{"formula": "Mn₅Ga₃(0001)", "sg": "P6₃/mcm", "xc": "ML-r2SCAN", "surface energy per unit area [J/m^2]": 1.33}
{"formula": "amorphous Al₅₂N₄₈ (ρ = 2.551 g/cm³)", "xc": "ML-r2SCAN+rVV10", "remark": "a learned potential made the glass", "per-atom formation energy [eV per atom]": -1.38}